Rough figures, taken from calculations and perturbed at random

- zinc-blende BAs, interstitial K atoms in the +1 charge state: approximate HSE06 migration barrier (in all three dimensions) 1.49 eV
- rhombohedral YOF, -3 state of Ga substituting Y and migrating via a Y vacancy: approximate r2SCAN rate-limiting migration barrier (within the (0 0 1) plane) 3.46 eV
- orthorhombic NiSi, Ge(Ni) diffusing via V(Ni): approximate r2SCAN rate-limiting migration barrier (along [0 1 0]) 2.36 eV
- HfSiO4 in I41/amd, migration of interstitial Ta, zircon-type, charge +5: approximate r2SCAN diffusion barrier (along [0 0 1]) 0.66 eV
- orthorhombic Si2N2O, interstitially diffusing Au with charge -1: approximate HSE06 energy barrier for diffusion (excluding formation) (along [0 0 1]) 0.8 eV
- Hf0.5Zr0.5O2 in hafnia's polar orthorhombic form, with Hf and Zr in alternate (001) planes, Ti interstitial, q = +2, unpaired electrons: 2: approximate HSE06 (remark: r2SCAN's barrier changed by +0.37 eV from the smaller supercell to the larger, so it may not be converged in the cell's size; If the spin changes on the way, to 0 unpaired electrons, the barrier in r2SCAN could be as low as 2.49 eV; If the spin changes on the way, to 0 unpaired electrons, the barrier in HSE06 could be as low as 2.69 eV) migration barrier (along [1 0 0]) 3.54 eV
- LiTaO3 in R3c, +2 state of S on the O site paired with a O vacancy, rhombohedral: approximate HSE06 (remark: The lowest form's or the saddle's largest moves, in the smaller cell and then in HSE06, add up to over 0.8 Å, so HSE06's value is less sure) hopping barrier for long-range diffusion (within the (0 0 1) plane) 1.83 eV
- CdTe, -1 state of interstitial H, zinc-blende: approximate HSE06 kinetic barrier to long-range diffusion (in all three dimensions) 1.12 eV